Crystal	Space group	Method	Bulk modulus B0 [GPa]
Ca2RuO5	C2	ML-DFT (r2SCAN)	92